Machine-learning estimates, not calculations

| Crystal | Symmetry | Case | Functional | Migration barrier [eV] |
|---|---|---|---|---|
| Al2O3 | R-3c | -2 state of W_Al with a neighbouring V_Al, corundum | ML-r2SCAN | 2.9 |